Surrogate-model predictions

Q: What does ML-estimated r2SCAN+rVV10 give for ZrSi2(010) covered by Ir2Si(010)?
A: The work per unit area to separate the interface into two free surfaces is 4.87 J/m^2.

Q: What does ML-estimated r2SCAN+rVV10 give for P63mc MoN(11-20) on Pnma Sr2Ge(010) (remark: this method failed a lab check: work of separation)?
A: The work per unit area to separate the interface into two free surfaces is 2.25 J/m^2.